amorphous Hf0.57Y0.24Si0.19O1.3N0.39 was studied in ML-r2SCAN+rVV10 (remark: a learned potential made the glass), where its mass density equals 7.4 g/cc.
Within ML-r2SCAN+rVV10, amorphous Ta2O5-Al2O3-BaO (molar ratio 66.4:15.5:18.2) (remark: a learned potential made the glass) is found to have a mass density of 6.9 g/cc.
Within ML-DFT-r2SCAN, amorphous Co58Fe34P8 (remark: a learned potential made the glass) is found to have a mass density of 8.1 g/cc.
amorphous Si67Te29In4 was studied in ML-r2SCAN+rVV10 (remark: a learned potential made the glass), where its mass density equals 3.8 g/cc.
amorphous Ta40Te35Ag25 was studied in ML-r2SCAN+rVV10 (remark: a learned potential made the glass), where its mass density equals 10.4 g/cc.
Within ML-r2SCAN+rVV10, amorphous Se48Sb24Ge22In6 (remark: a learned potential made the glass) is found to have a mass density of 5.2 g/cc.
amorphous Y80Bi20 oxide was studied in ML-r2SCAN+rVV10 (remark: a learned potential made the glass), where its mass density equals 6.0 g/cc.
amorphous Ge44S34Se22 was studied in ML-r2SCAN+rVV10 (remark: a learned potential made the glass), where its mass density equals 3.9 g/cc.
Within ML-r2SCAN+rVV10, amorphous PbO-TeO2-BaO (molar ratio 45:39:16) (remark: a learned potential made the glass) is found to have a mass density of 6.7 g/cc.
Within ML-r2SCAN+rVV10, amorphous WO3-ZrO2-Ta2O5-TiO2 (molar ratio 45.2:28.2:13:13.6) (remark: a learned potential made the glass) is found to have a mass density of 5.8 g/cc.
Within ML-r2SCAN+rVV10, amorphous TeO2-B2O3-ZrO2 (molar ratio 70.7:19.8:9.6) (remark: a learned potential made the glass) is found to have a mass density of 4.8 g/cc.
amorphous W40Ni24P23B13 was studied in ML-DFT-r2SCAN (remark: a learned potential made the glass), where its mass density equals 12.4 g/cc.
Within ML-r2SCAN+rVV10, amorphous Se73As23Ge4 (remark: a learned potential made the glass) is found to have a mass density of 4.3 g/cc.
amorphous Si76Pb14Bi10 oxide was studied in ML-r2SCAN+rVV10 (remark: a learned potential made the glass), where its mass density equals 3.8 g/cc.
amorphous Co64Bi36 was studied in ML-DFT-r2SCAN (remark: a learned potential made the glass), where its mass density equals 9.8 g/cc.
Within ML-r2SCAN+rVV10, amorphous As46S38Ge16 (remark: a learned potential made the glass) is found to have a mass density of 3.7 g/cc.
Within ML-DFT-r2SCAN, amorphous Zr55N41C4 (remark: a learned potential made the glass) is found to have a mass density of 6.4 g/cc.
amorphous ZrO2-SiO2-P2O5 (molar ratio 60.8:28.7:10.5) was studied in ML-r2SCAN+rVV10 (remark: a learned potential made the glass), where its mass density equals 3.9 g/cc.
amorphous Si0.42Al0.26Zr0.17Y0.15O1.35N0.3 was studied in ML-r2SCAN+rVV10 (remark: a learned potential made the glass), where its mass density equals 3.7 g/cc.
amorphous Co73Si16Ca11 was studied in ML-DFT-r2SCAN (remark: a learned potential made the glass), where its mass density equals 6.6 g/cc.
amorphous Si17Ge24Se39S20 was studied in ML-r2SCAN+rVV10 (remark: a learned potential made the glass), where its mass density equals 3.5 g/cc.
amorphous Co89S6Na5 was studied in ML-r2SCAN+rVV10 (remark: a learned potential made the glass), where its mass density equals 8.0 g/cc.
Within ML-r2SCAN+rVV10, amorphous Ge55Te26S11Se8 (remark: a learned potential made the glass) is found to have a mass density of 5.0 g/cc.
Within ML-DFT-r2SCAN, amorphous B62Al20Ti18 (remark: a learned potential made the glass) is found to have a mass density of 4.1 g/cc.
Within ML-r2SCAN+rVV10, amorphous Si0.91Mg0.09O1.72N0.13 (remark: a learned potential made the glass) is found to have a mass density of 2.4 g/cc.
Within ML-r2SCAN+rVV10, amorphous Ga19Ge22Se47Te12 (remark: a learned potential made the glass) is found to have a mass density of 4.8 g/cc.
amorphous Si47B27La14Ga12 oxynitride with 17% N was studied in ML-r2SCAN+rVV10 (remark: a learned potential made the glass), where its mass density equals 3.3 g/cc.
Within ML-r2SCAN+rVV10, amorphous In2O3/SnO2-doped ZnO (10.5 mol% In2O3 and 4.4 mol% SnO2) (remark: a learned potential made the glass) is found to have a mass density of 6.0 g/cc.
amorphous Ge53Zn33Ni14 oxide was studied in ML-r2SCAN+rVV10 (remark: a learned potential made the glass), where its mass density equals 4.8 g/cc.
amorphous Sb26As26Ga21Se27 was studied in ML-r2SCAN+rVV10 (remark: a learned potential made the glass), where its mass density equals 5.3 g/cc.
amorphous Si0.68B0.28Ca0.04O1.35N0.32 was studied in ML-r2SCAN+rVV10 (remark: a learned potential made the glass), where its mass density equals 2.3 g/cc.
Within ML-r2SCAN+rVV10, amorphous TiO2-Nb2O5-La2O3 (molar ratio 63:18.5:18.5) (remark: a learned potential made the glass) is found to have a mass density of 4.9 g/cc.